Neither calculated nor measured, every value below is a machine-learned model's estimate of what the named method would find. Some random noise has been added.

Going by ML-estimated r2SCAN, the relaxed work of separation (impurity left on the energetically preferred surface) for In(101)/MoB2(10-14) (rhombohedral MoB2 structure) with 1.4e15 N atoms per square centimetre between film and substrate (remark: not checked against measurements) should be about 1.1 J/m2.
The segregation energy (energy change on moving the dopant from inside the semiconductor to its most stable interface site) that ML-estimated r2SCAN assigns to the Sc/Si(001) heterointerface hosting the C_Si substitutional defect (remark: an idealized interface) is -0.8 eV.
The ML-estimated HSE06 prediction for the interstitial trapping energy (energy before capture minus energy after, neutral charge states throughout) of a single Mn interstitial added to a cluster of three Sn substituted next to a vacancy in Ge (Fd-3m) is 2.4 eV.
The predicted incremental interstitial binding energy for the defect in germanium made by adding one Zn atom in an interstitial position to a vacancy decorated with three N on adjacent substitutional sites (remark: all defects neutral), using ML-estimated HSE06, is 2.8 eV.
The predicted trap binding energy (last interstitial only, all species neutral, positive if trapped) for an extra Fe atom between lattice sites added to the dopant-decorated vacancy B2V in Ge (Fd-3m), using ML-estimated HSE06, is 3.9 eV.
With ML-estimated HSE06, the pair binding energy (neutral charge states, negative if unbound) for the C_i defect paired with S substituting for O at nearest-neighbour distance in rock-salt MgO is 0.2 eV.
The ML-estimated r2SCAN number for the dopant segregation energy (best interface site relative to the semiconductor interior, negative if the interface is preferred) of a substitutional Zn atom at an interface site in the Sn/Si(111) stack (remark: an idealized interface) is about -1.11 eV.
If ML-estimated r2SCAN is used for N on a host lattice site at the interface between Er5Si3 and Si(111) (remark: an idealized interface), the resulting bulk-to-interface transfer energy (dopant energy at the best interface site minus that in the semiconductor) is -2.2 eV.
For the Se-on-O substitution adjacent to a single O interstitial in Hf0.5Zr0.5O2 in hafnia's polar orthorhombic form, with Hf and Zr in alternate (001) planes, the pair stabilization energy (energy saved by combining two neutral defects into a neutral complex) expected from ML-estimated HSE06 is 0.5 eV.
ML-estimated HSE06 puts the pair dissociation energy (energy needed to split the neutral pair into isolated neutral defects) for a complex of the Ni interstitial and a single H atom replacing C at nearest-neighbour separation in 3C-SiC at 4.4 eV.
The predicted relaxed separation energy per unit area for an overlayer of CoAl(110) on B-ended aluminium diboride-type ScB2(0001) with 4.7e14 atoms/cm² of Cl at the buried interface (remark: this method has passed no lab check, and failed one on pairs that react), using ML-estimated r2SCAN+rVV10, is 0.3 J/m².
For the relaxed work of separation of La(111) in contact with PdSi(011) (MnP structure) across an interface containing C impurities at 1.3e15 cm⁻² (remark: this method has passed no lab check, and failed one on pairs that react), ML-estimated r2SCAN+rVV10 yields 1.3 J/m2.
When the Ru(0001)-on-spinel-type MgGa2O4(001) interface carrying 2.9 atoms/nm² of C (remark: this method failed a lab check: a work of adhesion's change between two substrates) is treated with ML-estimated r2SCAN+rVV10, the relaxed adhesion energy (work per area to split the interface, minimized over which surface keeps the impurity) is 1.0 J/m².
Using ML-estimated r2SCAN, we find that the relaxed work of separation (impurity left on the energetically preferred surface) for Mo(110) in contact with Ta3N5(110) (pseudobrookite structure) across an interface containing 5.3 Cl atoms per square nanometre (remark: not checked against measurements) is about 0.2 J/m².
For a system consisting of the nearest-neighbour configuration of a single Ta atom replacing Al and W at an interstitial site in Al2O3 (R-3c), the ML-estimated HSE06 pair dissociation energy (energy needed to split the neutral pair into isolated neutral defects) is 2.22 eV.
For W on the Si sublattice and Pd at an interstitial site on neighbouring sites in Si, the neutral complex binding energy expected from ML-estimated HSE06 is about 2.3 eV.
